Machine-learning estimates, not calculations

## 4H-silicon carbide, Bi_C–Va_Si complex
surrogate HSE results
binding energy Eb (positive = bound) for neutral pair from neutral constituents: 6.2 eV

## aluminum nitride, C_Al–Si_Al complex
ML-estimated HSE results
binding energy Eb (positive = bound) for (C_Al-Si_Al)^+2 from C_Al^+1 + Si_Al^+1: -0.17 eV

## monoclinic HfO2 (P21/c), Ti on Hf's site next to interstitial H
estimated HSE results
binding energy Eb (positive = bound) for EF = Ev + Eg/2: 0.2 eV

## beta-gallium oxide, Sn_Ga–Cl_i complex
ML-estimated HSE results
binding energy Eb (positive = bound) for Fermi level at the host's own trapped hole's level: -0.5 eV